formula  space group  theory  C44 [GPa]
orthorhombic La₁₀Mg₃Rh  Pnma  ML-r2SCAN meta-GGA  15.3
Mg3Ga12Al  P4/mmm  ML-r2SCAN meta-GGA  11.4
tetragonal LaNi₂Si₂Mg  I4/mmm  ML-r2SCAN meta-GGA  73.0
orthorhombic FeTiSi₄  Amm2  ML-r2SCAN meta-GGA  124.8